Estimates, from a fitted model

# ML-estimated electron work function [eV]; ML-estimated average volume per atom [Å³ per atom]; ML-estimated formation enthalpy [eV/atom]; ML-estimated bulk modulus [gigapascals]; ML-estimated thermal conductivity λ [W/(m K)]
FeLuS3 | 4.68, 19.75, -1.41, 69, 1.94
SrCa3O | 2.88, 31.7, -1.26, 31.2, 24.8
AlAsS4 | 5.43, 24.1, -0.58, 18.8, 2.80
Pb3S | 4.06, 28.6, -0.24, 37.3, 11.3
V2SiTe4 | 4.72, 25.2, -0.44, 43.4, 1.71
Fe2Ba3As4O16 | 4.96, 14.74, -2.12, 69, 2.30
OH6NGeBr3 | 4.83, 15.77, -0.66, 13.3, 0.70
H0.5Cl0.05V0.95S2 (Fdd2, orthorhombic) | 5.22, 16.76, -0.81, 51, 1.76